Learned estimates of DFT results for known or invented materials (not simulated directly).

Al0.5625Ga0.4375P0.25Sb0.75/Al0.25Ga0.75As0.25Sb0.75 on Al0.8125Ga0.1875Sb(001); ML-HSE06 + SOC (remark: this method failed a lab check); electron barrier from the first layer into the second -0.22 eV
Zn0.1875Cd0.8125Se/In0.1875Al0.8125As0.75Sb0.25 on In0.625Ga0.375As0.4375P0.5625(001); ML-HSE06 + SOC (remark: this method failed a lab check); electron barrier from the first layer into the second 0.99 eV
interface of Al0.3125Ga0.6875As with Cd0.625Mg0.375S on GaP(110); ML-HSE06 + SOC (remark: this method failed a lab check); electron barrier from the first layer into the second -0.46 eV
interface of In0.5Al0.375Ga0.125As0.4375Sb0.5625 with GaSb on AlSb(001); ML-HSE06 + SOC (remark: this method failed a lab check); electron barrier from the first layer into the second 0.11 eV
interface of Si0.71875Ge0.28125 with Si0.40625Ge0.5625Sn0.03125 on Si0.5Sn0.5(001); ML-HSE06 + SOC (remark: this method failed a lab check); electron barrier from the first layer into the second 0.27 eV
interface of AlP0.25Sb0.75 with Al0.625Ga0.375Sb on GaAs(001); ML-HSE06 + SOC (remark: this method failed a lab check); electron barrier from the first layer into the second 0.12 eV
interface of In0.5625Al0.125Ga0.3125P with In0.4375Al0.5625As0.25P0.75 on AlAs0.4375P0.5625(001); ML-HSE06 + SOC (remark: this method failed a lab check); electron barrier from the first layer into the second -0.17 eV
interface of In0.625Ga0.375As with In0.125Ga0.875As0.5625Sb0.4375 on GaAs0.5625Sb0.4375(001); ML-HSE06 + SOC (remark: this method failed a lab check); electron barrier from the first layer into the second 0.44 eV
interface of GaAs with In0.25Al0.75P on In0.5Ga0.5As(001); ML-HSE06 + SOC (remark: this method failed a lab check); electron barrier from the first layer into the second 0.21 eV
interface of Zn0.5625Cd0.4375Se with Hg0.5625Cd0.4375S on InP(001); ML-HSE06 + SOC (remark: this method failed a lab check); electron barrier from the first layer into the second -0.88 eV
interface of Al0.5Ga0.5As0.5625Sb0.4375 with InAs0.75Sb0.25 on InP(110); ML-HSE06 + SOC (remark: this method failed a lab check); electron barrier from the first layer into the second -0.88 eV
interface of Al0.0625Ga0.9375Sb with GaAs0.5Sb0.5 on InSb(001); ML-HSE06 + SOC (remark: this method failed a lab check); electron barrier from the first layer into the second -0.43 eV